Machine-learning estimates, not calculations

{"compound": "In0.5Ga0.5As, with In and Ga in alternate (001) planes (the real alloy is mostly random)", "system": "Be_In-Cl_As complex", "method": "ML-HSE06", "binding energy of the pair in charge state +1 [eV]": 0.75}
{"compound": "crystalline InGaZnO4, with Ga and Zn ordered in rows", "system": "Ba on Zn's site next to interstitial Cr", "method": "ML-estimated HSE06", "binding energy, neutral complex from neutral partners [eV]": 0.21}
{"compound": "β-Ga2O3", "system": "C replacing an O atom beside Ba substituting for Ga", "method": "estimated HSE06", "energy gain upon Ba_Ga(-1) + C_O(+2) → Ba_Ga–C_O(+1) [eV]": 1.72}
{"compound": "bixbyite In2O3", "system": "first-neighbour pair formed by Be on the In sublattice and the Be-on-In substitution", "method": "estimated HSE06", "fixed-charge binding energy (q = +1) [eV]": 1.13}
{"compound": "HfZrO4", "space_group": "Pc", "system": "1NN complex of the V_O defect with the Al-on-Zr substitution, an ordered alloy", "method": "surrogate HSE06", "energy lowering upon pairing, Al_Zr(-1) + v_O(+1) → Al_Zr–v_O(0) [eV]": 0.7}
{"compound": "bulk 2H-MoS2", "system": "single Te atom replacing S in the first coordination shell of Ag occupying one Mo site", "method": "ML-predicted HSE06", "reaction energy gain for Ag_Mo(0) + Te_S(0) → Ag_Mo–Te_S(0) [eV]": 0.44}
{"compound": "silicon", "system": "extra, interstitial Na atom beside substitutional S on the Si sublattice", "method": "ML-predicted HSE06", "fixed-charge binding energy (q = +2) [eV]": -0.14}
{"compound": "anatase TiO2", "space_group": "I41/amd", "system": "single Co interstitial with one In atom in place of a host Ti atom as its nearest neighbour", "method": "surrogate HSE06", "energy released by the reaction In_Ti(0) + Co_i(+3) → In_Ti–Co_i(+3) [eV]": 0.21}
{"compound": "diamond-cubic Ge", "system": "interstitial N and Sb on the Ge sublattice side by side", "method": "estimated HSE06", "complex binding energy for total charge 0 [eV]": 0.57}
{"compound": "zinc-blende InP", "space_group": "F-43m", "system": "indium vacancy beside titanium on the indium site", "method": "ML-HSE06", "association energy for Ti_In(+1) + v_In(-2) → Ti_In–v_In(-1) [eV]": 0.81}
{"compound": "cubic BAs", "space_group": "F-43m", "system": "interstitial H beside Mg at a B site", "method": "ML-estimated HSE06", "binding energy for all-neutral constituents [eV]": 1.93}
{"compound": "monoclinic HfO2", "system": "extra, interstitial N atom beside substitutional Be on the Hf sublattice", "method": "ML-estimated HSE06", "charge-neutral pair binding energy [eV]": 4.81}
{"compound": "diamond", "system": "F_C-Zn_C complex", "method": "surrogate HSE06", "fixed-charge binding energy for F_C(+2) + Zn_C(0) → F_C–Zn_C(+2) [eV]": 5.05}
{"compound": "monoclinic ZrO2", "system": "Y on Zr's site next to interstitial N", "method": "ML-HSE06", "neutral-state association energy [eV]": 2.53}
{"compound": "4H-SiC", "system": "In-on-C substitution as a nearest neighbour of the F-on-C substitution", "method": "estimated HSE06", "pair binding energy at total charge -1 [eV]": 1.79}
{"compound": "wurtzite ZnO", "system": "Ga on Zn's site next to interstitial Zn", "method": "ML-estimated HSE06", "binding energy of the complex formed via Ga_Zn(+1) + Zn_i(+2) + 2 e⁻ → Ga_Zn–Zn_i(+1) [eV]": -0.55}
{"compound": "litharge-type SnO", "system": "complex of substitutional Ga on the Sn sublattice and La in place of one Sn atom", "method": "ML-estimated HSE06", "binding energy (positive if they attract) (Ga_Sn(-1) + La_Sn(+1) → Ga_Sn–La_Sn(0)) [eV]": 0.44}
{"compound": "cubic Y2O3", "space_group": "Ia-3", "system": "nearest-neighbor pair of a C_i interstitial and an Al_Y substitution", "method": "ML-estimated HSE06", "binding energy (positive if they attract) (Al_Y(0) + C_i(0) → Al_Y–C_i(0)) [eV]": 1.19}
{"compound": "rutile SnO2", "system": "Se_O-Zn_Sn complex", "method": "estimated HSE06", "binding energy (positive if they attract) (Se_O(+4) + Zn_Sn(0) → Se_O–Zn_Sn(+4)) [eV]": 4.07}
{"compound": "zinc-blende GaAs", "system": "Si_As-C_i pair", "method": "ML-HSE06", "binding energy of the complex formed via Si_As(-1) + C_i(+1) → Si_As–C_i(0) [eV]": 0.95}
{"compound": "fluorite CeO2", "system": "Cu_i defect next to the C_Ce substitutional defect", "method": "surrogate HSE06", "binding energy (positive if they attract) (C_Ce(+1) + Cu_i(+2) → C_Ce–Cu_i(+3)) [eV]": 1.4}
{"compound": "α-quartz SiO2", "system": "Sn on the Si sublattice paired with Sn occupying one Si site at nearest-neighbour distance", "method": "ML-predicted HSE06", "binding energy, neutral complex from neutral partners [eV]": -0.15}
{"compound": "wurtzite AlN", "system": "1NN complex of the Al-on-N substitution with the Fe-on-Al substitution", "method": "ML-HSE06", "energy gain upon Al_N(+1) + Fe_Al(0) → Al_N–Fe_Al(+1) [eV]": 2.74}
{"compound": "beta-Si3N4", "space_group": "P63/m", "system": "1NN complex of La at a site normally held by Si with one O atom in place of a host N atom", "method": "ML-predicted HSE06", "binding energy with pair and constituents neutral [eV]": 5.03}